Machine-learning estimates, not calculations

1. alpha-Al2O3, nearest-neighbour configuration of Cl on the O sublattice and an extra C atom between lattice sites: ML-estimated HSE06 binding energy of the +5 complex -1.29 eV
2. SiGe, ordered as zinc blende (the real alloy is random), nearest-neighbour pair of the O-on-Si substitution and C occupying one Si site: surrogate HSE06 pair binding energy at total charge +2 0.26 eV
3. germanium, sulfur atom occupying a germanium site paired with a lithium interstitial: estimated HSE06 complex binding energy with E_F at the valence band's top -0.13 eV
4. cubic Y2O3 (Ia-3), C on O's site next to interstitial vanadium (V, which isn't a vacancy): surrogate HSE06 hybrid DFT binding energy Eb (neutral defects, > 0 is attractive) 3.41 eV